Properties predicted by machine learning for possibly hypothetical materials (not simulated directly)

When SnGe₆P₇Ru₁₀ (#6) is calculated with ML-r²SCAN, the bare plasma frequency ω_pl is 2.11 eV.